Estimated by a model fitted to DFT

Compound	Method	Work of separation [J/m^2]
Pmmn Ag3Sn(001) on P42/mnm IrO2(110)	ML-predicted r2SCAN+rVV10	1.83